formula; theory; interfacial spacing d [Å]
Na(110) on TiO2(001) (brookite structure); ML-r²SCAN+rVV10; 1.35
AgMg(110) on OsO2(110) (rutile structure); ML-r²SCAN+rVV10; 1.13